Crystal & Space group & System & Theory & E_form [eV] \\
\hline
orthorhombic V5B4 & No. 51 & neutral B-site vacancy, μ_B at the B-rich limit & ML-r2SCAN meta-GGA & 2.97 \\
Rb8ZrScU6S22 & Pmmm & neutral U vacancy, U-rich & ML-r2SCAN+rVV10 & 6.41 \\
MgSiP2 & I-42d & neutral P vacancy, P-rich & ML-r2SCAN meta-GGA & 3.33 \\
cubic CuCr2Pd20 & No. 227 & neutral Cu-site vacancy, μ_Cu at the Cu-rich limit & ML-r2SCAN meta-GGA & 1.17 \\
tetragonal NdTiSi & No. 139 & neutral Si-site vacancy, μ_Si at the Si-rich limit & ML-r2SCAN meta-GGA & 3.18 \\
NaCaSnON & P63mc & neutral O vacancy, O-rich & ML-r2SCAN meta-GGA & 5.39 \\
orthorhombic BaY3Au & No. 68 & neutral Y-site vacancy, μ_Y at the Y-rich limit & ML-r2SCAN meta-GGA & 1.37 \\
monoclinic KISe2 & No. 8 & neutral K-site vacancy, μ_K at the K-rich limit & ML-r2SCAN meta-GGA & 3.57 \\
Li5Cu4P6 & Immm & neutral Cu vacancy, Cu-rich & ML-r2SCAN meta-GGA & 0.82 \\
PdAg2Ga8 & P4/mmm & neutral Ag vacancy, Ag-rich & ML-r2SCAN meta-GGA & 0.16 \\
orthorhombic CuFe2Ge2O7F2 & No. 62 & neutral Fe-site vacancy, μ_Fe at the Fe-rich limit & ML-r2SCAN meta-GGA & 7.85 \\
Pb2Bi2S5 & Pnma & neutral S vacancy, S-rich & ML-r2SCAN+rVV10 & 1.81 \\
SrLu3CoMn3O12 & P1 & neutral O vacancy, O-rich & ML-r2SCAN meta-GGA & 3.47 \\
monoclinic Ag3BiIn2O6 & No. 12 & neutral Ag-site vacancy, μ_Ag at the Ag-rich limit & ML-r2SCAN meta-GGA & 1.01 \\
monoclinic SrWO4 & No. 12 & neutral O-site vacancy, μ_O at the O-rich limit & ML-r2SCAN meta-GGA & 5.13 \\
Y5RuBi2 & Pnma & neutral Bi vacancy, Bi-rich & ML-r2SCAN meta-GGA & 3.73 \\